Task: estimate the ML-r²SCAN with HSE06 band edges result for an Er5Si3 contact to Si (111), with segregated P (remark: this method failed a lab check; 4f levels left out).
Answer: electron Schottky barrier 0.3 eV